1. amorphous Hf40V31Nb20Ge9 oxide: ML-r2SCAN with HSE06's shift (remark: a learned potential made the glass; this method failed a lab check) predicted Eg (Tauc) 4.10 eV
2. a-Al–Ta–O (36.7 at.% Al, 2.3 at.% Ta and 60.9 at.% O): ML-r2SCAN with HSE06's shift (remark: a learned potential made the glass; this method failed a lab check) predicted Eg (Tauc) 5.46 eV
3. a-GeSeS (atomic ratio Ge:Se:S = 29:46:25): ML-r2SCAN with HSE06's shift (remark: a learned potential made the glass; this method failed a lab check) predicted Eg (Tauc) 1.85 eV
4. a-Al–Zn–Te–O (24.3 at.% Al, 11.5 at.% Zn, 5.4 at.% Te and 58.8 at.% O): ML-r2SCAN with HSE06's shift (remark: a learned potential made the glass; this method failed a lab check) predicted Eg (Tauc) 4.16 eV
5. a-SiTeSe (atomic ratio Si:Te:Se = 51:16:33): ML-r2SCAN with HSE06's shift (remark: a learned potential made the glass; this method failed a lab check) predicted Eg (Tauc) 1.62 eV
6. a-Si–Ti–O–N (20.6 at.% Si, 15.6 at.% Ti, 46.6 at.% O and 17.2 at.% N): ML-r2SCAN with HSE06's shift (remark: a learned potential made the glass; this method failed a lab check) predicted Eg (Tauc) 3.60 eV
7. a-Si–Al–Zr–O (21.8 at.% Si, 7.6 at.% Al, 5.2 at.% Zr and 65.4 at.% O): ML-r2SCAN with HSE06's shift (remark: a learned potential made the glass; this method failed a lab check) predicted Eg (Tauc) 5.84 eV
8. a-Al–Zr–Si–O–N (16.3 at.% Al, 14 at.% Zr, 8.6 at.% Si, 44 at.% O and 17.1 at.% N): ML-r2SCAN with HSE06's shift (remark: a learned potential made the glass; this method failed a lab check) predicted Eg (Tauc) 4.00 eV
9. a-BiSbSe (atomic ratio Bi:Sb:Se = 30:7:63): ML-r2SCAN with HSE06's shift (remark: a learned potential made the glass; this method failed a lab check) predicted Eg (Tauc) 1.39 eV
10. a-Zr–B–O–N (28.6 at.% Zr, 11.1 at.% B, 33.2 at.% O and 27.1 at.% N): ML-r2SCAN with HSE06's shift (remark: a learned potential made the glass; this method failed a lab check) predicted Eg (Tauc) 3.30 eV
11. a-Hf–Ta–O (27.6 at.% Hf, 4.9 at.% Ta and 67.5 at.% O): ML-r2SCAN with HSE06's shift (remark: a learned potential made the glass; this method failed a lab check) predicted Eg (Tauc) 5.05 eV
12. a-Y32.4Bi7.6O60: ML-r2SCAN with HSE06's shift (remark: a learned potential made the glass; this method failed a lab check) predicted Eg (Tauc) 3.72 eV
13. a-Mg–Si–O (21.5 at.% Mg, 19 at.% Si and 59.5 at.% O): ML-r2SCAN with HSE06's shift (remark: a learned potential made the glass; this method failed a lab check) predicted Eg (Tauc) 5.76 eV
14. a-Si–Y–Zn–O–N (30.5 at.% Si, 7.4 at.% Y, 3.3 at.% Zn, 25.3 at.% O and 33.5 at.% N): ML-r2SCAN with HSE06's shift (remark: a learned potential made the glass; this method failed a lab check) predicted Eg (Tauc) 4.49 eV
15. a-Y–Hf–O–N (31.3 at.% Y, 10.4 at.% Hf, 39 at.% O and 19.2 at.% N): ML-r2SCAN with HSE06's shift (remark: a learned potential made the glass; this method failed a lab check) predicted Eg (Tauc) 3.42 eV
16. amorphous Ti58La27Hf15 oxide: ML-r2SCAN with HSE06's shift (remark: a learned potential made the glass; this method failed a lab check) predicted Eg (Tauc) 4.32 eV
17. a-Zr–Ti–Te–Al–O (12.2 at.% Zr, 9.1 at.% Ti, 9.5 at.% Te, 3 at.% Al and 66.2 at.% O): ML-r2SCAN with HSE06's shift (remark: a learned potential made the glass; this method failed a lab check) predicted Eg (Tauc) 3.96 eV
18. amorphous Si79Hf12Al9 oxide: ML-r2SCAN with HSE06's shift (remark: a learned potential made the glass; this method failed a lab check) predicted Eg (Tauc) 6.47 eV
19. a-Si–Al–B–O–N (23.2 at.% Si, 9.5 at.% Al, 8.7 at.% B, 28.1 at.% O and 30.4 at.% N): ML-r2SCAN with HSE06's shift (remark: a learned potential made the glass; this method failed a lab check) predicted Eg (Tauc) 5.07 eV
20. amorphous Al77Si9Hf9Nb5 oxynitride with 7% N: ML-r2SCAN with HSE06's shift (remark: a learned potential made the glass; this method failed a lab check) predicted Eg (Tauc) 4.49 eV
21. a-Nb–Bi–O (21.1 at.% Nb, 10.4 at.% Bi and 68.5 at.% O): ML-r2SCAN with HSE06's shift (remark: a learned potential made the glass; this method failed a lab check) predicted Eg (Tauc) 3.87 eV
22. amorphous Hf79Lu21 oxynitride with 38% N: ML-r2SCAN with HSE06's shift (remark: a learned potential made the glass; this method failed a lab check) predicted Eg (Tauc) 3.47 eV
23. amorphous Fe78Ti22 oxide: ML-r2SCAN with HSE06's shift (remark: a learned potential made the glass; this method failed a lab check) predicted Eg (Tauc) 3.89 eV
24. a-Zr–Si–Hf–O (21.3 at.% Zr, 8.7 at.% Si, 3.3 at.% Hf and 66.7 at.% O): ML-r2SCAN with HSE06's shift (remark: a learned potential made the glass; this method failed a lab check) predicted Eg (Tauc) 5.32 eV